Surrogate-model predictions

Q: What does surrogate HSE06 give for a complex of N substituting for O and a Be atom at an interstitial site in monoclinic ZrO2 (remark: shallow levels aren't counted)?
A: The thermodynamic charge transition level (+7/+6) from the valence band is 0.73 eV.

Task: estimate the surrogate HSE06 result for the Ca_Si substitutional defect and the Al-on-Si substitution side by side in α-quartz SiO2 (remark: shallow levels aren't counted).
Answer: transition level for -2/-3 relative to the VBM 4.78 eV

Q: What does surrogate HSE give for a substitutional carbon impurity at the oxygen site adjacent to an interstitial vanadium atom in rutile titanium dioxide in P4_2/mnm (remark: shallow levels aren't counted)?
A: The transition level ε(-/2-) measured from the VBM is 3.33 eV.

Q: What does ML-HSE06 give for Ag on Zn's site next to Na on Zn's site in sphalerite (ZnS) (remark: shallow levels aren't counted)?
A: The transition level above valence band (-1/-2) is 1.17 eV.

Task: estimate the ML-r2SCAN result for Sr_Y–V_Y pair, q = -4 in rhombohedral YOF.
Answer: hopping barrier for long-range diffusion 2.94 eV

Q: What does surrogate HSE06 give for the nearest-neighbour pair of Sn at a site normally held by Si and the Fe_Si substitutional defect in sinoite (Si2N2O)?
A: The complex binding energy, Fe_Si(-2) + Sn_Si(0) → Fe_Si–Sn_Si(-2) is 0.21 eV.

Task: estimate the ML-HSE06 result for Cd on Al's site next to Li on Al's site in wurtzite AlN (remark: shallow levels aren't counted).
Answer: thermodynamic -2/-3 level above the valence band 2.66 eV

Task: estimate the ML-estimated r2SCAN result for vacancy-mediated Y_Ga (V_Ga partner) in the -3 charge state in GaSb in F-43m (zinc-blende).
Answer: energy barrier for diffusion (excluding formation) 2.04 eV

Q: What does ML-estimated r2SCAN give for interstitially diffusing Au [+1] in BeO (wurtzite)?
A: The activation energy for migration is 0.64 eV.

Q: What does ML-predicted HSE06 give for Ge on Ga's site next to interstitial Cu in wurtzite GaN in P63mc?
A: The binding energy for all-neutral constituents is 0.88 eV.

Task: estimate the ML-predicted HSE06 hybrid DFT result for interstitial vanadium diffusion in β-gallium sesquioxide (q=+5).
Answer: migration barrier 1.11 eV

Q: What does ML-HSE06 give for the Cr interstitial as a nearest neighbour of a single Ba atom replacing Hf in HfZrO4 in Pc (an ordered alloy) (remark: shallow levels aren't counted)?
A: The +1/0 thermodynamic level below the CBM is 3.07 eV.

Task: estimate the ML-predicted HSE06 result for a complex of strontium on the boron site and a V_N vacancy in cubic BN.
Answer: pair binding energy at total charge -1 4.11 eV

Task: estimate the ML-estimated HSE06 result for Se_O–V_O pair [+2] in MgO (rock-salt).
Answer: migration energy 2.86 eV

Q: What does ML-HSE06 give for Zr replacing a Ce atom beside substitutional Be on the Ce sublattice in cubic CeO2 (remark: shallow levels aren't counted)?
A: The E(+2/+1) − E_VBM is 0.72 eV.

Task: estimate the surrogate HSE06 result for zinc substituting for lanthanum paired with a sodium interstitial in hexagonal La2O3.
Answer: binding energy (attraction positive) for Zn_La(-1) + Na_i(+1) → Zn_La–Na_i(0) 0.77 eV

Task: estimate the ML-HSE06 result for the 0 state of C_O bound to a nearest-neighbour O vacancy in GeO2 (rutile).
Answer: diffusion barrier 2.66 eV

Task: estimate the ML-HSE06 result for a complex of barium replacing a gallium atom and a hydrogen interstitial in zinc-blende GaAs.
Answer: binding energy, neutral complex from neutral partners 1.96 eV

Task: estimate the ML-estimated HSE06 result for a Nb_In substitution paired with an extra, interstitial fluorine atom in InGaZnO4 in P2/m (an ordered alloy).
Answer: binding energy for Nb_In(+2) + F_i(-1) → Nb_In–F_i(+1) 0.86 eV

Q: What does ML-predicted HSE06 give for vanadium substituting for silicon complexed with tellurium substituting for silicon in 4H-carborundum (remark: shallow levels aren't counted)?
A: The transition level above valence band (+2/+1) is 1.08 eV.

Task: estimate the ML-predicted HSE06 result for the Fe_i-Si_i pair in diamond cubic Si in Fd-3m.
Answer: binding energy (attraction positive) for Fe_i(+1) + Si_i(+1) → Fe_i–Si_i(+2) 0.79 eV

Q: What does ML-estimated HSE06 give for the 1NN complex of a single O atom replacing Ge with the I_Ge substitutional defect in germanium?
A: The binding energy of the +1 complex is 2.64 eV.

Task: estimate the ML-estimated HSE06 result for a complex of W replacing a Hf atom and a Fe interstitial in monoclinic HfO2 in P21/c (remark: shallow levels aren't counted).
Answer: E_C − ε(-1/-2) 0.5 eV

Task: estimate the ML-r2SCAN result for the +3 state of Sc(i) in Al2O3 (θ-phase).
Answer: rate-limiting migration barrier 1.1 eV